Machine-learning estimates, not calculations

ML-estimated r2SCAN+rVV10 gives Pm-3m NbRh3(111) on P6/mmm ScB2(0001) a work per unit area to separate the interface into two free surfaces of 6 J/m^2.
ML-estimated r2SCAN+rVV10 predicts that Fd-3m HfMo2(111) on Im-3m W(110) has a work per unit area to separate the interface into two free surfaces of 6.13 J/m^2.
ML-estimated r2SCAN+rVV10 predicts that Pt(100) with a Nb6C5(110) overlayer has a work per unit area to separate the interface into two free surfaces of 4.6 J/m^2.
ML-estimated r2SCAN+rVV10 predicts that Ca(111) on SrMoO3(110) (cubic perovskite structure) (remark: this method has passed no lab check, and failed one on pairs that react) has a reversible work per unit area to separate the interface into two free surfaces of 1.86 J/m^2.
ML-estimated r2SCAN+rVV10 gives Ag2BaS2(0001) with a BiTi8O7(010) overlayer (remark: this method failed a lab check: work of separation) a work per unit area to separate the interface into two free surfaces of 0.71 J/m^2.
ML-estimated r2SCAN+rVV10 gives KZnF3(110) with a Ru(0001) overlayer (remark: this method failed a lab check: work of separation) a work per unit area to separate the interface into two free surfaces of 0.85 J/m^2.
ML-estimated r2SCAN+rVV10 predicts that ScNi2(100) with a Cu15Si4(100) overlayer has a work per unit area to separate the interface into two free surfaces of 3.66 J/m^2.
ML-estimated r2SCAN+rVV10 gives Hf2Si(211) with a V2C(010) overlayer a work per unit area to separate the interface into two free surfaces of 4.35 J/m^2.
ML-estimated r2SCAN+rVV10 gives TlBiS2(10-14) with a PdAs2(110) overlayer (remark: this method failed a lab check: work of separation) a work per unit area to separate the interface into two free surfaces of 0.76 J/m^2.
ML-estimated r2SCAN+rVV10 predicts that V2AlC(0001) with a Tc(10-10) overlayer has a work per unit area to separate the interface into two free surfaces of 5.55 J/m^2.
ML-estimated r2SCAN+rVV10 gives Ag2SO4(001) with an Ag(100) overlayer (remark: this method failed a lab check: work of separation) a work per unit area to separate the interface into two free surfaces of 1.2 J/m^2.
ML-estimated r2SCAN+rVV10 gives Y2BiO2(001) with a hexagonal C(0001) overlayer a work per unit area to separate the interface into two free surfaces of 1.29 J/m^2.
ML-estimated r2SCAN+rVV10 predicts that monoclinic MoO2(10-1) with a NbRh3(111) overlayer has a work per unit area to separate the interface into two free surfaces of 2.64 J/m^2.
ML-estimated r2SCAN+rVV10 predicts that Fm-3m ZrO2(111) on Immm Na2PtO2(001) has a work per unit area to separate the interface into two free surfaces of 0.71 J/m^2.
ML-estimated r2SCAN+rVV10 predicts that SnO2(100) with a PtP2(110) overlayer has a work per unit area to separate the interface into two free surfaces of 1.46 J/m^2.
ML-estimated r2SCAN+rVV10 predicts that KF(100) with a NaCl(100) overlayer has a work per unit area to separate the interface into two free surfaces of 0.39 J/m^2.